Rough figures, taken from calculations and perturbed at random

At the approximate HSE06 hybrid DFT level, the nitrogen-tantalum pair ($\mathrm{N_{i}}$–$\mathrm{Ta_{Hf}}$) in baddeleyite-type hafnium oxide (remark: Ta_Hf–N_i can rearrange into a lower defect) shows a (+4/+3) CTL above the VBM of 0.94 eV. At the approximate HSE06 hybrid DFT level, the lanthanum-carbon pair (LaAl–CAl) in sapphire (alumina) (remark: C_Al–La_Al(+3) may not be converged; the host may rearrange around C_Al–La_Al(+3)) shows a complex binding energy (positive if bound) for $\mathrm{C_{Al}}^{+2}$ + $\mathrm{La_{Al}}^{+1}$ ⇌ ($\mathrm{C_{Al}}$-$\mathrm{La_{Al}}$)$^{+3}$ of 0.33 eV.